Estimated by a model fitted to DFT

1. monoclinic hafnium oxide (P21/c, monoclinic), carbon-calcium pair (C_i–Ca_Hf): surrogate HSE06 pair binding energy (Fermi energy at the conduction band edge, energy released on pairing) -0.95 eV
2. 3C-silicon carbide (F-43m, cubic), germanium-boron pair (Ge_C–B_Si): surrogate HSE06 pair binding energy (B_Si^0 + Ge_C^0 -> (B_Si-Ge_C)^0, energy released on pairing) 1.82 eV
3. zirconia (P42/nmc, tetragonal), interstitial boron diffusion, tetragonal, charge state +1: surrogate HSE06 migration barrier 1.36 eV